Estimated by a model fitted to DFT

We ran ML-HSE06 on the Lu_C–V_C complex with charge -1 in SiC (space group P63mc) (4H) and found that its migration barrier is 4.9 eV.